Formula	Space group	Theory	Cohesive energy E_c including the spin-orbit interaction [eV atom⁻¹]
CoEr₅Sb₂	Pnma, orthorhombic	ML-r2SCAN+rVV10	4.8
Ti5Rh3	P4/mmm	ML-r2SCAN	5.6
Sc6Sn2BiO3	C2/m	ML-r2SCAN+rVV10	5.5
Pt₄Sc₅As	P4/mmm, tetragonal	ML-r2SCAN	5.6
La₃GeAl	Cmmm, orthorhombic	ML-r2SCAN+rVV10	4.6
GaIn₄Mg₅	P4/mmm, tetragonal	ML-r2SCAN	2.1
Rh₁₁In₂Ta₆Li₂Ba	Pmma, orthorhombic	ML-r2SCAN	5.7
CuPdRhSr₂	Imm2, orthorhombic	ML-r2SCAN	3.7
Ba₃Sr₂Si₅Ni₄Sn₃	P-4m2, tetragonal	ML-r2SCAN	4.1
Ti₃MnSi₃Ir	Imm2, orthorhombic	ML-r2SCAN	5.5
La5Ti5Si4RuRh	Pnma	ML-r2SCAN	5.2
Sn₂AlZr₈	P2/m, monoclinic	ML-r2SCAN	5.3
Sn₃IrRu₂Zr₃	P-62m, hexagonal	ML-r2SCAN	5.6
Tl2SeO4	Ama2	ML-r2SCAN	3.2
K2RbScBi2S6	R3	ML-r2SCAN+rVV10	3.6
Mo₂MgO₄	Fd-3m, cubic	ML-r2SCAN	5.6
SnCs₅Sb₃	P2₁/c, monoclinic	ML-r2SCAN+rVV10	2.3
Ti23Ag4SeS26	Amm2	ML-r2SCAN	5.1
Al₇Mg₇ThSi₉	P4/nmm, tetragonal	ML-r2SCAN	3.6
Co₄Mn₂SiAs	P2₁/m, monoclinic	ML-r2SCAN	4.4
PtMoTiW	F-43m, cubic	ML-r2SCAN	6.0
Al₄Co₅W	P4/mmm, tetragonal	ML-r2SCAN	4.9
Sn₄AsTe₃	I4/mmm, tetragonal	ML-r2SCAN+rVV10	3.0
IrMnS₄	P2/m, monoclinic	ML-r2SCAN+rVV10	4.3
GaHf₂	P-3m1, trigonal	ML-r2SCAN	5.3
Ho₃P₂S	Immm, orthorhombic	ML-r2SCAN	5.8
Zr₂Pt	P-1, triclinic	ML-r2SCAN+rVV10	6.5
Bi₁₂Zr₉Hf₃P	Cmcm, orthorhombic	ML-r2SCAN	4.3
Ag₃Mn₃DyTbBa₈	P-4m2, tetragonal	ML-r2SCAN	2.7
Ce2Ru2Tl	Cmmm	ML-r2SCAN	4.7
CoCu₂NiY₂	Ibam, orthorhombic	ML-r2SCAN	4.4
Bi₃Ca₉N₂	P-3m1, trigonal	ML-r2SCAN+rVV10	3.5